Surrogate-model predictions

{"formula": "m-hafnium oxide", "case": "beryllium–lutetium defect pair (BeHf–LuHf)", "xc": "estimated DFT-HSE06", "remark": "shallow levels aren't counted", "acceptor level (0/-1) above Ev [eV]": 1.02}